formula	functional	remark	static dielectric constant ε0
amorphous Al61Ba39 oxynitride with 49% N	ML-r²SCAN	a learned potential made the glass	13.5